crystal; space group; method; bulk modulus K [GPa]
Ge3Sb2P4Se6O27; R3m, #160; ML-r²SCAN+rVV10; 52